Surrogate-model predictions

formula & symmetry & case & theory & remark & result \\
\hline
β-Ga2O3 & - & Al on Ga's site next to interstitial N & surrogate HSE06 & - & binding energy (positive if they attract) (Fermi level at the conduction band's bottom) 0.14 eV \\
HfZrO4 & Pc & La_Zr-O_Hf pair, an ordered alloy & ML-HSE06 & shallow levels aren't counted & ε(+1/0) referenced to the valence band edge 1.31 eV \\
garnet Y3Al5O12 & - & Br in interstitial configuration, q = +1 & estimated r2SCAN & - & migration barrier 1 eV \\
HfSiO4 & I41/amd & complex of a Mn atom occupying a Hf site and substitutional P on the Hf sublattice & ML-HSE06 & shallow levels aren't counted & energy of the +3/+2 transition above the valence band top 0.13 eV \\
wurtzite AlN & - & Mo at an Al site next to a Si_Al substitution & estimated HSE06 & - & binding energy for Mo_Al(-1) + Si_Al(+1) → Mo_Al–Si_Al(0) 0.74 eV \\
hexagonal La2O3 & - & nearest-neighbor pair of a carbon atom occupying an oxygen site and silver in place of one lanthanum atom & ML-predicted HSE06 & shallow levels aren't counted & thermodynamic charge transition level (+2/0) from the valence band 3.34 eV \\
germanium & - & N at a site normally held by Ge next to the C interstitial & surrogate HSE06 & - & energy gain upon N_Ge(0) + C_i(0) → N_Ge–C_i(0) 2.71 eV \\
zinc-blende GaAs & F-43m & Ti at a Ga site beside Al at a Ga site & estimated HSE06 & - & defect-pair binding energy for Al_Ga(0) + Ti_Ga(+1) → Al_Ga–Ti_Ga(+1) -0.02 eV \\
WSe2 & - & +1 state of Pd(i), bulk 2H & ML-estimated r2SCAN & - & migration energy 0.78 eV \\
4H-SiC & P63mc & nearest-neighbor pair of Sb replacing a Si atom and Ag in place of one C atom & estimated HSE06 & shallow levels aren't counted & location of ε(-1/-2) above the valence band edge 2.22 eV \\
wurtzite ZnO & - & Sn substituting for Zn paired with Ti substituting for Zn & ML-estimated HSE06 & - & binding energy (attraction positive) for Sn_Zn(+1) + Ti_Zn(+1) + e⁻ → Sn_Zn–Ti_Zn(+1) 0.16 eV \\
2H-WS2 & P63/mmc & P-on-S substitution immediately neighbouring Fe at an interstitial site & ML-predicted HSE06 & - & pair binding energy for a Fermi level at the conduction band's bottom 0.48 eV \\